tetragonal ordered RaSe0.2Te0.8 (120) surface (space group I-4)
functional: ML-r²SCAN+rVV10
ionization potential (IP): 4.35 eV

monoclinic BaSr2SnS4 (201) surface (space group Cm)
functional: ML-r²SCAN+rVV10
ionization potential (IP): 4.09 eV

Bi4P4O11S (space group P-1), (1-10) surface
functional: ML-r²SCAN+D4
ionization potential (IP): 5.32 eV

B2BrO5 (space group P21/m), (100) surface
functional: ML-r²SCAN+rVV10
ionization potential (IP): 7.47 eV